Machine-learning estimates (not simulated directly).

compound, space group, system, method, remark, result
Ca1 Mo1 O6 Ra2(210) slab, Fm-3m, -, ML-r2SCAN+rVV10, -, specific surface energy 1.26 J/m2
CsIn(TeO3)BrCl, P21/c, -, ML-r²SCAN, -, "average lattice thermal conductivity κL at 300 K without isotope scattering (Boltzmann transport equation, r2SCAN) 0.52 W/m-K"
ML MoSSe (Se side down)/As(0001) interface, -, -, ML-r2SCAN+rVV10, -, unrelaxed interfacial cleavage energy 0.26 J/m2
Zn0.25Cd0.75S/ZnS0.0625Se0.9375 on GaAs(001), -, -, ML-HSE06 with spin–orbit coupling, this method failed a lab check, conduction band discontinuity ΔEc (positive if higher in ZnS₀.₀₆₂₅Se₀.₉₃₇₅) 0.64 eV
O9 Sc1 Ta3, Cmm2, -, ML-PBE0, -, estimated VBM–CBM gap 5.22 eV
junction between Mg₀.₅Cd₀.₅Se and Hg₀.₄₃₇₅Zn₀.₂₅Mg₀.₃₁₂₅Se (substrate: GaAs(001)), -, -, ML-HSE06 with spin–orbit coupling, this method failed a lab check, conduction band discontinuity ΔEc (positive if higher in Hg₀.₄₃₇₅Zn₀.₂₅Mg₀.₃₁₂₅Se) -0.67 eV
Al1 In1 O6 S1, P312, -, ML-r²SCAN, -, ε_elec from r2SCAN 3.51
Al6 As12 Mg3 Si1 Sn2, P2₁, "Sn_Al, at the defect's most favorable μ limit", ML-r2SCAN with HSE06 band edges, further charges may be stable, defect formation energy at mid-gap 0.27 eV